Q: What does ML-r2SCAN give for Mg3Fe on amorphous SiO2 (remark: a learned potential made the glass; this method failed a lab check)?
A: The effective workfunction Φ_eff is 3.33 eV.

Q: What does ML-r2SCAN give for the Hf3Sr/HfO2 interface, interfacial oxygen 4.5 nm⁻² (remark: a learned potential made the glass; this method failed a lab check)?
A: The effective workfunction Φ_eff is 3.28 eV.

Task: estimate the ML-r2SCAN result for the crystalline Zr3WC4/ZrO2 interface (remark: a learned potential made the glass; this method failed a lab check).
Answer: effective workfunction Φ_eff 3.96 eV

Task: estimate the ML-r2SCAN result for crystalline V3ZrN4 on amorphous HfO2 (remark: a learned potential made the glass; this method failed a lab check).
Answer: effective workfunction Φ_eff 3.76 eV

Q: What does ML-r2SCAN give for the BaNb/HfO2 interface, interfacial oxygen 2 nm⁻² (remark: a learned potential made the glass; this method failed a lab check)?
A: The effective workfunction Φ_eff is 3.25 eV.

Task: estimate the ML-r2SCAN result for the WPb/ZrO2 interface (remark: a learned potential made the glass; this method failed a lab check).
Answer: effective workfunction Φ_eff 4.21 eV

Task: estimate the ML-r2SCAN result for AgMo on amorphous HfSiO4 with 2 O/nm² between them (remark: a learned potential made the glass; this method failed a lab check).
Answer: effective workfunction Φ_eff 4.50 eV

Q: What does ML-r2SCAN give for the crystalline NiCr/Al2O3 interface (remark: a learned potential made the glass; this method failed a lab check)?
A: The effective workfunction Φ_eff is 4.46 eV.

Q: What does ML-r2SCAN give for Sn3Pb on amorphous HfSiO4 with 2 O/nm² between them (remark: a learned potential made the glass; this method failed a lab check)?
A: The effective workfunction Φ_eff is 4.77 eV.

Q: What does ML-r2SCAN give for the W3Ir/SiO2 interface (remark: a learned potential made the glass; this method failed a lab check)?
A: The effective workfunction Φ_eff is 4.33 eV.

Task: estimate the ML-r2SCAN result for the crystalline WYN2/HfO2 interface, interfacial oxygen 7 nm⁻² (remark: a learned potential made the glass; this method failed a lab check).
Answer: effective workfunction Φ_eff 3.95 eV

Q: What does ML-r2SCAN give for the crystalline Mo3Os/HfO2 interface, interfacial oxygen 2 nm⁻² (remark: a learned potential made the glass; this method failed a lab check)?
A: The effective workfunction Φ_eff is 4.29 eV.

Task: estimate the ML-r2SCAN result for the CuTc/HfO2 interface, interfacial oxygen 4.5 nm⁻² (remark: a learned potential made the glass; this method failed a lab check).
Answer: effective workfunction Φ_eff 4.85 eV

Q: What does ML-r2SCAN give for AuCa on amorphous HfO2 with 2 O/nm² between them (remark: a learned potential made the glass; this method failed a lab check)?
A: The effective workfunction Φ_eff is 3.55 eV.

Q: What does ML-r2SCAN give for the Tl3Cu/Al2O3 interface (remark: a learned potential made the glass; this method failed a lab check)?
A: The effective workfunction Φ_eff is 3.79 eV.

Q: What does ML-r2SCAN give for Co3Ru on amorphous ZrO2 (remark: a learned potential made the glass; this method failed a lab check)?
A: The effective workfunction Φ_eff is 4.43 eV.

Q: What does ML-r2SCAN give for the crystalline Pb3Ti/Al2O3 interface (remark: a learned potential made the glass; this method failed a lab check)?
A: The effective workfunction Φ_eff is 3.94 eV.

Task: estimate the ML-r2SCAN result for the V3Ba/ZrO2 interface (remark: a learned potential made the glass; this method failed a lab check).
Answer: effective workfunction Φ_eff 3.57 eV

Q: What does ML-r2SCAN give for the Pb3Ba/Al2O3 interface, interfacial oxygen 7 nm⁻² (remark: a learned potential made the glass; this method failed a lab check)?
A: The effective workfunction Φ_eff is 4.39 eV.

Task: estimate the ML-r2SCAN result for the Lu3Mg/Al2O3 interface (remark: a learned potential made the glass; this method failed a lab check).
Answer: effective workfunction Φ_eff 3.40 eV

Q: What does ML-r2SCAN give for the InMg/HfO2 interface (remark: a learned potential made the glass; this method failed a lab check)?
A: The effective workfunction Φ_eff is 3.34 eV.

Q: What does ML-r2SCAN give for the crystalline CrTc/HfO2 interface, interfacial oxygen 2 nm⁻² (remark: a learned potential made the glass; this method failed a lab check)?
A: The effective workfunction Φ_eff is 4.29 eV.

Q: What does ML-r2SCAN give for the BaSb/HfSiO4 interface, interfacial oxygen 4.5 nm⁻² (remark: a learned potential made the glass; this method failed a lab check)?
A: The effective workfunction Φ_eff is 4.09 eV.

Task: estimate the ML-r2SCAN result for crystalline W3VN4 on amorphous ZrO2 with 2 O/nm² between them (remark: a learned potential made the glass; this method failed a lab check).
Answer: effective workfunction Φ_eff 4.12 eV

Q: What does ML-r2SCAN give for the crystalline Mo3Ta/SiO2 interface (remark: a learned potential made the glass; this method failed a lab check)?
A: The effective workfunction Φ_eff is 4.14 eV.

Task: estimate the ML-r2SCAN result for the crystalline SiIrN2/Al2O3 interface (remark: a learned potential made the glass; this method failed a lab check).
Answer: effective workfunction Φ_eff 4.66 eV

Task: estimate the ML-r2SCAN result for the Pd3Ti/HfO2 interface (remark: a learned potential made the glass; this method failed a lab check).
Answer: effective workfunction Φ_eff 4.25 eV

Task: estimate the ML-r2SCAN result for crystalline NbAlN2 on amorphous ZrO2 (remark: a learned potential made the glass; this method failed a lab check).
Answer: effective workfunction Φ_eff 3.84 eV

Task: estimate the ML-r2SCAN result for Zr3Cd on amorphous ZrO2 (remark: a learned potential made the glass; this method failed a lab check).
Answer: effective workfunction Φ_eff 3.69 eV

Q: What does ML-r2SCAN give for the HfLu/HfO2 interface, interfacial oxygen 4.5 nm⁻² (remark: a learned potential made the glass; this method failed a lab check)?
A: The effective workfunction Φ_eff is 3.36 eV.

Q: What does ML-r2SCAN give for the crystalline Nb3AlN4/Al2O3 interface, interfacial oxygen 4.5 nm⁻² (remark: a learned potential made the glass; this method failed a lab check)?
A: The effective workfunction Φ_eff is 4.74 eV.

Q: What does ML-r2SCAN give for largely disordered BeZr on amorphous Al2O3 with 4.5 O/nm² between them (remark: a learned potential made the glass; this method failed a lab check)?
A: The effective workfunction Φ_eff is 3.50 eV.